- Hf1 In2 Sc1 (space group Pmmm): ML-DFT-r2SCAN estimated E<sub>gap</sub> 0.00 eV
- Cs2Rb5O2Br3 (space group P-4m2): ML-r²SCAN+rVV10 estimated E<sub>gap</sub> 1.05 eV
- Cr2 Ge3 Pd10 W4 (space group P1): ML-DFT-r2SCAN estimated E<sub>gap</sub> 0.00 eV
- W3Te2S4 (space group C2/c): ML-r²SCAN+rVV10 estimated E<sub>gap</sub> 0.79 eV
- Mg14CrSn (space group Amm2): ML-DFT-r2SCAN estimated E<sub>gap</sub> 0.00 eV
- Sc2Ni2Cu (space group Immm): ML-r²SCAN+rVV10 estimated E<sub>gap</sub> 0.00 eV
- B4 Co11 Dy3 (space group P6/mmm): ML-revTPSS (remark: 4f levels left out) estimated E<sub>gap</sub> 0.00 eV
- Al3 Ra1 S6 Tl1 (space group Cc): ML-DFT-r2SCAN estimated E<sub>gap</sub> 3.56 eV